Machine-learning estimates, not calculations

diamond cubic Si (Fd-3m), vanadium (V, which isn't a vacancy) on Si's site next to interstitial F / ML-HSE06 / E_bind for E_F at the CBM (isolated defects minus complex): 0.7 eV
SiC, interstitially diffusing Co carrying total charge -1, 4H / ML-estimated r2SCAN / long-range migration barrier: 1.89 eV
cubic BAs, F_As-Ta_B pair / ML-HSE06 / fixed-charge binding energy for F_As(0) + Ta_B(+1) → F_As–Ta_B(+1): 2.16 eV
wurtzite AlN (P63mc), As_N-Zn_Al pair / ML-estimated HSE06 / pair binding energy for a Fermi level at the conduction band's bottom: 0.24 eV
In0.5Ga0.5As, with In and Ga in alternate (001) planes (the real alloy is mostly random), complex of zirconium replacing a gallium atom and a N_i interstitial / ML-predicted HSE06 (remark: shallow levels aren't counted) / depth of the +1/0 level below the CBM: 0.54 eV
diamond (C), Au_C-Ge_C complex / surrogate HSE06 / neutral binding energy: 1.23 eV
cubic Y2O3, Ba_Y-Cl_O pair / ML-predicted HSE06 (remark: shallow levels aren't counted) / position of the 0/-1 level above the VBM: 5.26 eV
bulk hexagonal BN, interstitial Be next to interstitial O / surrogate HSE06 / binding energy (positive if they attract) (Be_i(0) + O_i(0) → Be_i–O_i(0)): 4.17 eV
zinc-blende AlAs, C_As-N_i complex / ML-estimated HSE06 / binding energy in the neutral charge state: 1.69 eV
bixbyite In2O3 (Ia-3), S replacing an O atom next to Se in place of one O atom / ML-predicted HSE06 (remark: shallow levels aren't counted) / energy of the +6/+4 transition above the valence band top: 0.48 eV
wurtzite ZnO (P63mc), Ga in place of one Zn atom next to Mg in place of one Zn atom / estimated HSE06 / energy gain upon Ga_Zn(+1) + Mg_Zn(0) → Ga_Zn–Mg_Zn(+1): -0.02 eV
tetragonal SrTiO3, Al on the Ti sublattice adjacent to one Be atom in place of a host Sr atom / ML-HSE06 / complex binding energy for total charge +1: 0.31 eV
β-Si3N4, B_Si-Si_i pair / ML-predicted HSE06 (remark: shallow levels aren't counted) / transition level above valence band (+2/+1): 0.04 eV
sinoite (Si2N2O), nearest-neighbour pair of Li on the Si sublattice and a single Na interstitial / ML-predicted HSE06 / binding energy of the neutral pair: 6.39 eV
zinc-blende GaP, Ca on interstitial sites in the +2 charge state / estimated HSE06 / migration barrier: 1.52 eV
rhombohedral YOF, diffusing Zr interstitials [+2] / ML-predicted HSE06 / migration barrier: 2.08 eV
zinc-blende GaAs (F-43m), substitutional gallium on the arsenic sublattice next to a Na_i interstitial / surrogate HSE06 (remark: shallow levels aren't counted) / thermodynamic charge transition level (0/-1) from the valence band: 0.4 eV
rutile GeO2, Co on interstitial sites [0] / ML-r2SCAN / migration barrier: 0.2 eV
beta-Ga2O3, nearest-neighbor pair of Fe at a Ga site and an Al atom occupying a Ga site / ML-estimated HSE06 / binding energy (positive if they attract) (Fermi level at the conduction band's bottom): 0.01 eV
rock-salt MgO, calcium substituting for magnesium paired with titanium on the magnesium site / surrogate HSE06 / energy lowering upon pairing, Ca_Mg(0) + Ti_Mg(+2) → Ca_Mg–Ti_Mg(+2): 0.05 eV
ceria (CeO2), Se on O's site next to Ti on Ce's site / ML-HSE06 (remark: shallow levels aren't counted) / transition level above valence band (+8/+6): 0.38 eV
zinc-blende InP, first-neighbour pair formed by the P vacancy and the As-on-In substitution / surrogate HSE06 / binding energy of the pair in charge state 0: 1.36 eV
θ-Al2O3, extra Ni atom between lattice sites and B on the Al sublattice side by side / surrogate HSE06 / binding energy (positive if they attract) (between neutral defects): 0.73 eV
zinc-blende GaSb, Na on Ga's site next to interstitial Cl / estimated HSE06 / energy gain upon Na_Ga(-2) + Cl_i(+1) → Na_Ga–Cl_i(-1): 0.91 eV